Neural-network predictions for materials that may not exist (not simulated directly):

ML-r2SCAN+rVV10 gives the (0001) facet of trigonal SnO$_{2}$ (tin(IV) oxide) (space group No. 164) a predicted surface gap of 2.51 eV. ML-DFT (r2SCAN) gives the (02-27) facet of rhombohedral Sr$_{3}$Sc$_{4}$O$_{9}$ (space group No. 166) a predicted surface gap of 3.07 eV. ML-r2SCAN+U+rVV10 gives the (1-10) surface of NaNb6Cl13 (space group P-1) a predicted surface gap of 0.80 eV. ML-r2SCAN+rVV10 predicts that the (112) facet of tetragonal SrAu$_{2}$F$_{12}$ (strontium hexafluoroaurate(V)) (space group No. 115) has a predicted surface gap of 2.01 eV. ML-r2SCAN+U gives the (011) surface of CdNi2(VO4)2 (space group P21/c) a predicted surface gap of 2.52 eV. ML-DFT (r2SCAN) predicts that the (0001) surface of Cs2NbBr6 (space group P-3m1) has a predicted surface gap of 0.33 eV. ML-DFT (r2SCAN) predicts that the (210) facet of cubic CuGeP (space group No. 198) has a predicted surface gap of 0.22 eV. ML-DFT (r2SCAN) predicts that the (001) surface of Ca4GaNbO8 (space group P21/c) has a predicted surface gap of 3.46 eV. ML-DFT (r2SCAN) predicts that the (010) facet of monoclinic Cu$_{3}$SO$_{6}$ (space group No. 14) has a predicted surface gap of 0.53 eV. ML-r2SCAN+rVV10 predicts that the (011) facet of monoclinic Rb$_{10}$Th$_{5}$I$_{8}$Cl$_{12}$F$_{10}$ (space group No. 4) has a predicted surface gap of 3.22 eV. ML-DFT (r2SCAN) predicts that the (135) surface of BaTi2S5 (space group Cmcm) has a predicted surface gap of 0.42 eV. ML-r2SCAN+rVV10 gives the (111) facet of tetragonal Ba$_{4}$Mg$_{2}$Ti$_{3}$S$_{12}$ (space group No. 124) a predicted surface gap of 0.98 eV. ML-DFT (r2SCAN) gives the (221) facet of orthorhombic Ag$_{2}$HfS$_{3}$ (space group No. 36) a predicted surface gap of 1.43 eV. ML-r2SCAN+rVV10 predicts that the (100) facet of tetragonal MgS$_{3}$ (space group No. 113) has a predicted surface gap of 1.72 eV. ML-DFT (r2SCAN) gives the (10-17) surface of Mg2SeS (space group R-3m) a predicted surface gap of 2.63 eV. ML-DFT (r2SCAN) gives the (001) facet of tetragonal Hf$_{2}$Ni$_{2}$GaBi (space group No. 122) a predicted surface gap of 0.00 eV. ML-DFT (r2SCAN) predicts that the (010) surface of GdBi2Sb3Se8O4 (space group Cmc21) has a predicted surface gap of 1.11 eV. ML-DFT (r2SCAN) gives the (10-10) surface of CaPtF6 (space group R-3m) a predicted surface gap of 2.47 eV. ML-DFT (r2SCAN) gives the (201) facet of orthorhombic Zn$_{2}$GeP$_{4}$ (space group No. 62) a predicted surface gap of 0.31 eV. ML-r2SCAN+rVV10 gives the (111) facet of cubic Cs$_{2}$TeCl$_{6}$ (cesium hexachlorotellurate(IV)) (space group No. 225) a predicted surface gap of 2.72 eV. ML-DFT (r2SCAN) gives the (001) facet of monoclinic Y$_{2}$WO$_{6}$ (yttrium oxytungstate) (space group No. 12) a predicted surface gap of 3.10 eV. ML-DFT (r2SCAN) gives the (001) facet of monoclinic Sr$_{2}$Sb(PO$_{4}$)$_{2}$ (space group No. 12) a predicted surface gap of 1.64 eV. ML-r2SCAN+rVV10 predicts that the (10-1) surface of C13H14Cl2N2Pb (space group P21/m) has a predicted surface gap of 3.04 eV. ML-r2SCAN+rVV10 gives the (331) facet of cubic Ag$_{2}$Se (disilver selenide) (space group No. 225) a predicted surface gap of 0.14 eV. ML-DFT (r2SCAN) predicts that the (10-14) surface of KSbF6 (space group R-3) has a predicted surface gap of 5.87 eV. ML-DFT (r2SCAN) gives the (10-2) facet of triclinic Rb$_{3}$Er$_{3}$Te$_{2}$W$_{4}$O$_{24}$ (space group No. 2) (remark: 4f levels left out) a predicted surface gap of 2.86 eV. ML-DFT (r2SCAN) predicts that the (001) facet of triclinic Sc$_{4}$Zr$_{3}$O$_{12}$ (scandium zirconate) (space group No. 2) has a predicted surface gap of 4.26 eV. ML-DFT (r2SCAN) gives the (010) surface of MnSc4Se7 (space group Cm) a predicted surface gap of 0.56 eV. ML-r2SCAN+rVV10 predicts that the (001) facet of tetragonal Ba$_{4}$Si$_{3}$S$_{10}$ (space group No. 139) has a predicted surface gap of 2.75 eV. ML-DFT (r2SCAN) predicts that the (102) facet of tetragonal Ag$_{2}$CdSnS$_{4}$ (space group No. 123) has a predicted surface gap of 0.10 eV. ML-r2SCAN+U predicts that the (110) facet of orthorhombic MoSO$_{4}$ (space group No. 63) has a predicted surface gap of 1.72 eV. ML-r2SCAN+U predicts that the (12-2) facet of monoclinic Ba$_{2}$Sr$_{2}$IF$_{7}$ (space group No. 11) has a predicted surface gap of 4.31 eV.